Estimated by a model fitted to DFT

Formula  Symmetry  Case  Functional  Remark  Result
HfZrO4  Pc  Cd on Hf's site next to La on Zr's site, an ordered alloy  ML-estimated HSE06  shallow levels aren't counted  (+2/+1) defect level above the top of the valence band 0.28 eV
theta-aluminum(III) oxide  -  pair made of a Na dopant on an Al site and a Zr dopant on an Al site  ML-HSE06  shallow levels aren't counted  (+1/0) defect level above the top of the valence band 0.83 eV